Machine-learning estimates, not calculations

ordered Hf0.5Zr0.5O2 (Pc), zinc-aluminum pair (Zn_Zr–Al_Zr), ordered alloy
functional: surrogate HSE06
binding energy (positive if they attract) (Al_Zr(0) + Zn_Zr(-1) → Al_Zr–Zn_Zr(-1)): 1.21 eV

monoclinic ZrO2, boron-arsenic pair (B_Zr–As_Zr)
functional: estimated HSE06
remark: shallow levels aren't counted
transition level below conduction band (+3/+2): 4.91 eV

baddeleyite-type HfO2, tin-manganese pair (Sn_Hf–Mn_Hf)
functional: ML-HSE06
remark: shallow levels aren't counted
transition level above valence band (+1/0): 1.12 eV

diamond-cubic Ge, ruthenium hopping between interstitial positions, 3+ charge state
functional: ML-predicted r²SCAN
migration barrier: 0.94 eV

zinc-blende GaAs, vacancy-fluorine pair (V_As–F_As)
functional: ML-estimated HSE06
binding energy (positive if they attract) (between neutral defects): 1.31 eV

4H-SiC (P63mc), nitrogen-fluorine pair (N_i–F_i)
functional: ML-estimated HSE06
binding energy (positive if they attract) (between neutral defects): 2.77 eV

hexagonal BN, cobalt hopping between interstitial positions, 1+ charge state
functional: surrogate r²SCAN
migration barrier: 0.18 eV

w-AlN, zinc-tellurium pair (Zn_Al–Te_N)
functional: ML-predicted HSE06
binding energy (positive if they attract) (Te_N(+1) + Zn_Al(-1) → Te_N–Zn_Al(0)): 1.17 eV

α-Al2O3 (R-3c), Be on Al's site next to Ge on Al's site
functional: ML-predicted HSE06
binding energy (positive if they attract) (Be_Al(0) + Ge_Al(+1) → Be_Al–Ge_Al(+1)): 0.24 eV

sinoite (Si2N2O), hydrogen-molybdenum pair (H_i–Mo_Si)
functional: surrogate HSE06
remark: shallow levels aren't counted
transition level above valence band (-1/-2): 5.9 eV

diamond cubic Si (Fd-3m), iron-phosphorus pair (Fe_i–P_Si)
functional: ML-HSE06
remark: shallow levels aren't counted
transition level above valence band (+1/0): 1.12 eV

rutile TiO2 (P42/mnm), Mo on Ti's site next to N on O's site
functional: estimated HSE06
binding energy (positive if they attract) (between neutral defects): 1.9 eV

zinc-blende GaSb (F-43m), antimony-yttrium pair (Sb_i–Y_Ga)
functional: ML-predicted HSE06
remark: shallow levels aren't counted
transition level above valence band (0/-1): 0.57 eV

wurtzite GaN, beryllium-germanium pair (Be_i–Ge_Ga)
functional: ML-HSE06
binding energy (positive if they attract) (Ge_Ga(+1) + Be_i(+2) → Ge_Ga–Be_i(+3)): -1.04 eV

A-type La2O3, cobalt-tantalum pair (Co_i–Ta_La)
functional: ML-predicted HSE06
remark: shallow levels aren't counted
transition level above valence band (-1/-2): 5.02 eV

bixbyite In2O3, oxygen-calcium pair (O_i–Ca_In)
functional: surrogate HSE06
remark: shallow levels aren't counted
transition level above valence band (+2/+1): 0.18 eV